formula & space group & method & remark & result \\
\hline
Ga8O18Al4(001) slab & Cm, monoclinic & ML-RPBE & - & hydrogen adsorption energy calculated with the RPBE functional 0.31 eV \\
ditantalum silicide (101) on a beryllium silicon nitride (010) substrate & - & ML-r²SCAN+rVV10 with HSE06 band edges & this method failed a lab check & barrier height ΦBn 3.27 eV \\